Machine-learning estimates, not calculations

## Fm-3m Ir(100) on I41/amd BaCu2O2(100)
ML-r2SCAN+rVV10 results
remark: this method failed a lab check: work of separation
work of separation: 1.98 J/m²

## Cmcm YSi(010) on Im-3m Li(110)
ML-r2SCAN+rVV10 results
work of separation: 1.16 J/m²

## Pm-3m TmTl(110) on R-3 CaSnO3(01-12)
ML-r2SCAN+rVV10 results
remark: this method failed a lab check: work of separation
work of separation: 2.28 J/m²

## Pm-3m NbRh3(111) on P6/mmm YGa2(0001)
ML-r2SCAN+rVV10 results
work of separation: 3.56 J/m²

## Ce(111)/B-terminated ScB2(11−21) interface
ML-r2SCAN+rVV10 results
remark: this method has passed no lab check, and failed one on pairs that react
work of separation: 4.02 J/m²

## P-31m Ta2N(0001) on R-3m RbPrSe2(10-14)
ML-r2SCAN+rVV10 results
remark: this method failed a lab check: work of separation
work of separation: 1.55 J/m²

## Fm-3m ScS(100) on Pbca HfO2(010)
ML-r2SCAN+rVV10 results
remark: this method failed a lab check: work of separation
work of separation: 2.03 J/m²

## Fm-3m LaS(100) on P-6m2 NbN(10-10)
ML-r2SCAN+rVV10 results
work of separation: 2.2 J/m²

## Cmcm YSi(010) on Im-3m Li(100)
ML-r2SCAN+rVV10 results
work of separation: 1.19 J/m²

## Pnma TlF3(101) on C2/c Ta2O5(110)
ML-r2SCAN+rVV10 results
work of separation: 1.11 J/m²

## Fm-3m Ni(110) on R-3c GaF3(10-14)
ML-r2SCAN+rVV10 results
remark: this method failed a lab check: work of separation
work of separation: 1.15 J/m²

## Im-3m Nb(110) on Pm-3m ScRh3(111)
ML-r2SCAN+rVV10 results
work of separation: 4.71 J/m²

## Y(0001)/C-terminated Ti3AlC(111) interface
ML-r2SCAN+rVV10 results
remark: this method has passed no lab check, and failed one on pairs that react
work of separation: 3.43 J/m²

## Pm-3m TaIr3(111) on Fm-3m HfC(100)
ML-r2SCAN+rVV10 results
work of separation: 3.24 J/m²

## P42/mnm MoO2(101) on P6/mmm YCo5(0001)
ML-r2SCAN+rVV10 results
work of separation: 2.54 J/m²

## Pm-3m ScRh3(111) on R-3 MgPSe3(0001)
ML-r2SCAN+rVV10 results
remark: this method failed a lab check: work of separation
work of separation: 1.76 J/m²

## P6/mmm YB2(10-10) on P-6m2 MoP(10-10)
ML-r2SCAN+rVV10 results
work of separation: 3.59 J/m²

## Fm-3m Rb2S(111) on C2/m Ga4GeO8(201)
ML-r2SCAN+rVV10 results
work of separation: 0.54 J/m²

## P4/mmm TaRu(101) on I-42d AgAlTe2(110)
ML-r2SCAN+rVV10 results
remark: this method failed a lab check: work of separation
work of separation: 2.03 J/m²

## Fm-3m Ca(111) on P4/nmm TaMoN(001)
ML-r2SCAN+rVV10 results
work of separation: 1.38 J/m²

## Cc Cu2SnS3(010) on I-42d CuInS2(110)
ML-r2SCAN+rVV10 results
work of separation: 1.33 J/m²

## Fm-3m LaMg3(110) on P63/mmc Ti2GaC(0001)
ML-r2SCAN+rVV10 results
work of separation: 2.73 J/m²

## Cmcm ZrSi2(021) on Cmce Ga(111)
ML-r2SCAN+rVV10 results
work of separation: 1.78 J/m²

## P4/mmm MnIr(101) on Fm-3m ScAs(100)
ML-r2SCAN+rVV10 results
work of separation: 2.54 J/m²